Learned estimates of DFT results for known or invented materials (not first-principles results).

At the ML-r2SCAN level, Mg4Ag2Al (R-3m) shows a bulk modulus B0 of 58 GPa.